{"compound": "InSiSnIr2C2", "space_group": "P21/m", "method": "ML-r2SCAN", "room-temperature resistivity [μΩ-cm]": 35.8}
{"compound": "B4DyMg", "space_group": "Cmmm", "method": "ML-r2SCAN", "room-temperature resistivity [μΩ-cm]": 11.8}
{"compound": "C7Nb10", "space_group": "C2/m", "method": "ML-r2SCAN", "room-temperature resistivity [μΩ-cm]": 71}
{"compound": "Mg2ZnFeCu4", "space_group": "P-1", "method": "ML-r2SCAN", "room-temperature resistivity [μΩ-cm]": 14.6}